Approximate values: calculated results with some random noise added.

Approximate r²SCAN+rVV10 with HSE06 band edges Ec(ZrNCl) - Ec(MoSi₂N₄) for 1L-ZrNCl/1L-MoSi₂N₄: about -1.00 eV.
For 1L-SrFI/1L-BiTeCl (remark: this method failed a lab check: barrier for holes), the Ev(BiTeCl) - Ev(SrFI) expected from approximate r²SCAN+rVV10 with HSE06 band edges is -0.1 eV.
The value we adopt for the approximate r2SCAN meta-GGA E_seg per defect of the Ru(213̄0) GB with O_i at site 2 is about -2.17 eV.
For the Ev(Cu₂O) - Ev(LiNbO₂) of Pn-3m Cu2O(111) on P63/mmc LiNbO2(0001), approximate r²SCAN+rVV10 with HSE06 band edges yields about -0.65 eV.
In the case of 1L-W₀.₇₅Mo₀.₂₅Se₂/1L-PtSe₂, the Ec(Mo₀.₂₅W₀.₇₅Se₂) - Ec(PtSe₂) from approximate r²SCAN+rVV10 with HSE06 band edges is about 0.53 eV.
For 1L-MgI₂/1L-InSe (remark: this method failed a lab check: barrier for holes), the Ev(InSe) - Ev(MgI₂) expected from approximate r²SCAN+rVV10 with HSE06 band edges is about -0.1 eV.
Modelling interstitial La (Laᵢ) diffusion in monoclinic ZrO₂ (q = +3) with approximate r2SCAN meta-GGA, one finds that the upper bound for the barrier height of long-range 3-D migration is 2.66 eV.
